Values estimated by a neural network (not first-principles results)

Calculations on NaGdCr₄S₈ (#31) with ML-DFT (r2SCAN) yield a formation energy of -1.33 eV per atom. With ML-DFT (r2SCAN), we obtain for a Nb₃Sb/a-Al₂O₃ gate stack (remark: a learned potential made the glass) a unrelaxed work of separation of 0.82 J/m². With ML-DFT (r2SCAN), we obtain for Ba₂PdAu₂ (#12) a plasma frequency of 2.72 eV. Calculations on RbAgTe (#194) (temperature: 300 K) with ML-DFT (r2SCAN) yield an isotopically pure lattice thermal conductivity of 1.37 W/(m K). Calculations on the Sn (100)/Sc₂Si₂O₇ (110) interface with ML-r2SCAN+rVV10 (remark: this method failed a lab check) yield a work of separation of 0.39 J/m². Calculations on the Rh (001)/β-gallia-type Al₂O₃ (100) interface with ML-r2SCAN+rVV10 (remark: this method failed a lab check) yield a work of separation of 0.90 J/m². Calculations on La₆CN₂ (#12) with ML-DFT (r2SCAN) (remark: without LO-TO splitting) yield a highest zone-center phonon of 405 cm⁻¹. With ML-DFT (r2SCAN), we obtain for a (010)-oriented surface of PtSc₂S₄ (#14) a surface energy of 0.58 J/m².